# Approximate values from a learned model for real and hypothetical materials

ML-r²SCAN gives Ca6Fe(CN2)2N3 in #148 (temp. 300 K) an isotope-pure lattice thermal conductivity (LTC) of 3.3 W/m·K.

ML-r2SCAN+rVV10 gives MoB3As5 in #82 (temp. 300 K) an isotope-pure lattice thermal conductivity (LTC) of 73 W/m·K.

ML-r²SCAN gives Mg3SbP in C2/m (at 300 K) an isotope-pure lattice thermal conductivity (LTC) of 1.48 W/m·K.

ML-r2SCAN+rVV10 predicts that Ba2YInTe5 in Cmc21 (at 300 K) has an isotope-pure lattice thermal conductivity (LTC) of 1.26 W/m·K.

ML-r²SCAN predicts that AgNiCoO4 in P-1 (at 300 K) has an isotope-pure lattice thermal conductivity (LTC) of 25.0 W/m·K.

ML-r²SCAN gives Li3CoH6 in #148 a Tr(κ_L)/3 of the isotopically pure material at 300 K (BTE, r2SCAN functional) of 5.5 W/m·K.

ML-r²SCAN predicts that KSm2CuSe4 in #63 has a Tr(κ_L)/3 of the isotopically pure material at 300 K (BTE, r2SCAN functional) of 1.89 W/m·K.

ML-r²SCAN predicts that LaY3Se6 in #12 (temperature: 300) has a Tr(κ_L)/3 of the isotopically pure material at 300 K (BTE, r2SCAN functional) of 3.14 W/m·K.

ML-r²SCAN predicts that MgCa7O8 in #156 (temp. 300 K) has an isotope-pure lattice thermal conductivity (LTC) of 10.4 W/m·K.

ML-r²SCAN predicts that zinc diphosphide in #96 has a Tr(κ_L)/3 of the isotopically pure material at 300 K (BTE, r2SCAN functional) of 19.9 W/m·K.

ML-r²SCAN gives CaMg3In4I4O24 in #12 (temp. 300 K) an isotope-pure lattice thermal conductivity (LTC) of 4.2 W/m·K.

ML-r²SCAN predicts that strontium lanthanum gallate in #19 (temp. 300 K) has an isotope-pure lattice thermal conductivity (LTC) of 2.49 W/m·K.

ML-r²SCAN predicts that NaLa2AlS5 in #36 (temp. 300 K) has an isotope-pure lattice thermal conductivity (LTC) of 1.78 W/m·K.

ML-r²SCAN predicts that BGa2AlO6 in #15 (temp. 300 K) has an isotope-pure lattice thermal conductivity (LTC) of 14.2 W/m·K.

ML-r²SCAN gives Na2YInSe4 in #13 (temp. 300 K) an isotope-pure lattice thermal conductivity (LTC) of 1.59 W/m·K.

ML-r²SCAN gives Na4Be2CdSn2P6 in I-4 a Tr(κ_L)/3 of the isotopically pure material at 300 K (BTE, r2SCAN functional) of 1.62 W/m·K.

ML-r²SCAN predicts that MgGa2C2 in #164 (temp. 300 K) has an isotope-pure lattice thermal conductivity (LTC) of 10.9 W/m·K.

ML-r2SCAN+rVV10 gives LiAl2AsSe2 in #119 a Tr(κ_L)/3 of the isotopically pure material at 300 K (BTE, r2SCAN functional) of 28.0 W/m·K.

ML-r2SCAN+rVV10 gives Tl2B2Se7 in I4/mmm (temperature: 300) a Tr(κ_L)/3 of the isotopically pure material at 300 K (BTE, r2SCAN functional) of 0.39 W/m·K.

ML-r²SCAN gives Sr3SbN in #194 (temperature: 300) a Tr(κ_L)/3 of the isotopically pure material at 300 K (BTE, r2SCAN functional) of 2.52 W/m·K.

ML-r²SCAN predicts that Cs3Zn2PaO6 in #164 (temp. 300 K) has an isotope-pure lattice thermal conductivity (LTC) of 2.39 W/m·K.

ML-r²SCAN gives CuCo4GaSe8 in #216 (temp. 300 K) an isotope-pure lattice thermal conductivity (LTC) of 12.9 W/m·K.

ML-r2SCAN+rVV10 predicts that Ba2MnSe3 in Cmcm (at 300 K) has an isotope-pure lattice thermal conductivity (LTC) of 1.48 W/m·K.

ML-r²SCAN predicts that (H3O)CdCl3 in #62 (temp. 300 K) has an isotope-pure lattice thermal conductivity (LTC) of 0.95 W/m·K.

ML-r²SCAN gives InRuTeO6 in #163 (temp. 300 K) an isotope-pure lattice thermal conductivity (LTC) of 10.8 W/m·K.

ML-r2SCAN+rVV10 predicts that MoSiP3 in #164 (temperature: 300) has a Tr(κ_L)/3 of the isotopically pure material at 300 K (BTE, r2SCAN functional) of 61 W/m·K.

ML-r²SCAN predicts that BaPdRhO6 in #149 (temp. 300 K) has an isotope-pure lattice thermal conductivity (LTC) of 5.7 W/m·K.

ML-r2SCAN+U predicts that NiGe2O5 in #1 (temp. 300 K) has an isotope-pure lattice thermal conductivity (LTC) of 5.8 W/m·K.

ML-r2SCAN+rVV10 gives Sr2CaAl2P4 in #12 (temp. 300 K) an isotope-pure lattice thermal conductivity (LTC) of 4.1 W/m·K.

ML-r2SCAN+U predicts that LiSmMgWO6 in #4 (temp. 300 K) has an isotope-pure lattice thermal conductivity (LTC) of 3.7 W/m·K.

ML-r²SCAN gives La3AgIn2Se8 in #122 (temperature: 300) a Tr(κ_L)/3 of the isotopically pure material at 300 K (BTE, r2SCAN functional) of 0.46 W/m·K.

ML-r2SCAN+rVV10 gives Am2Cl12O3 in R-3c (temperature: 300) a Tr(κ_L)/3 of the isotopically pure material at 300 K (BTE, r2SCAN functional) of 0.53 W/m·K.